According to ML-r2SCAN+rVV10, a NiSi₂ (111) contact to ML MoS₂ has an unrelaxed W_sep of 0.37 J/m². At the ML-DFT (r2SCAN) level, a-Fe-Ta-P-Zr (16 at.% Ta, 6 at.% P and 5 at.% Zr, balance Fe) (remark: a learned potential made the glass) shows a ΔE_f of 0.02 eV/atom. At the ML-DFT (r2SCAN) level, InGeNbO₆ [P4₂nm, no. 102] (at 300 K) shows a lattice contribution to thermal conductivity in the isotopically pure limit of 10.7 W/m·K. According to ML-hybrid DFT (HSE06), BeMn₄SiB₄PoO₁₂ [I4̄, no. 82] has a high-frequency relative permittivity of 3.63. At the ML-r2SCAN+rVV10 level, Hf₅SbTe₄ [I4/m, no. 87] shows a plasma frequency ω_p of 4.01 eV. At the ML-r2SCAN+rVV10 level, CuGeSbTe [P3m1] shows a bulk modulus B_0 of 59 GPa. According to ML-r2SCAN+rVV10 with HSE06 band edges, a Pd (100) contact to ML SnO (remark: this method failed a lab check) has an n-SBH of 2.08 eV. At the ML-r2SCAN+rVV10 level, Rb2U2PuS6 [C2/m] shows an elastic shear modulus of 19.2 GPa. At the ML-DFT (r2SCAN) level, Hf₃Ag [Cmmm, no. 65] shows a predicted energy band gap of 0.00 eV. At the ML-DFT (r2SCAN) level, a-HfO₂ covered by crystalline Pt₃ZrC₄ (remark: a learned potential made the glass; this method failed a lab check) shows a gate electrode EWF of 4.36 eV. According to ML-DFT (r2SCAN), Zr₃Au₂Ge₆ (012) [Pmmn, no. 59] has a surface energy γ of 1.20 J/m². According to ML-DFT (r2SCAN), C₂₀H₂₄N₂O₆S₂ [P1̄, no. 2] has a predicted energy band gap of 3.21 eV.